an ML model of the study of a defect (r2SCAN, against HSE06's band edges, with one trapped carrier's self-interaction removed) predicts that an Al-on-Zn substitution in ZnSrOTe [P63mc, hexagonal] (remark: further charges may be stable) has a defect's formation energy in mid-gap, under the growth that favours it of 2.35 eV.